# Learned estimates of DFT results for materials that may not exist

With ML-r2SCAN, we obtain for ZrNi2Si (space group I-4m2) a minimum reflectance of the dip of 45.9 %.